Machine-learning estimates for materials that may not exist (not calculations):

Q: What does ML-r²SCAN give for a neutral O vacancy ($\mathrm{V_{O}}$) in Ca$_3$Si$_2$La$_6$O$_{16}$ [P-1] (O-rich)?
A: The E$_{form}$ is 6.35 eV.